La2.22Ho0.78NbO7 / ML-estimated hardness / 5.5 GPa
In what follows, the ML-estimated fundamental band gap of ClLa3O4 is taken as 4.8 eV.
Working with Cl2O9Sr5Ta2? Remember its ML-estimated bandgap is 4.44 eV.
One useful number: Rb1.56Ni0.57Ti7.43O16 has an ML-estimated fundamental gap of 2.75 electron volts.
Bear in mind that Al0.5Sc0.5N has an ML-estimated linear thermal expansion coefficient of 8.6 10⁻⁶/K.
Recall: the ML-estimated band gap E_g of Tb0.6Nd1.4SnS5 is 1.8 electron-volts.
Nominal ML-estimated band gap energy of Te0.94O0.06: 0.50 eV
yeah Ni0.5Ba0.5SO4 has an ML-estimated band gap of 4.72 eV
> what's the room-temperature ML-estimated thermal conductivity of Cs2MgF4?
1.23 W m⁻¹ K⁻¹
% W0.97Mo0.03S2: ML-estimated lattice thermal conductivity = 91 W/(m K)
Exercise 4. Use the fact that the ML-estimated thermal conductivity κ of CsBiTe2 is 0.50 W/(m K).
# ML-estimated c lattice parameter of LiScGeO4 (R-3): 10.0 Å
Hf5P6Pd displays an ML-estimated Young's modulus of 163 gigapascals.
Yes — the room-temperature ML-estimated fundamental band gap of Zn0.97Co0.03SnO3 is 3.38 eV.
ML-estimated Debye temperature [In20LaV2] = 200 kelvin
The ML-estimated electrical resistivity of LaSnPd is close to 97 μΩ·cm.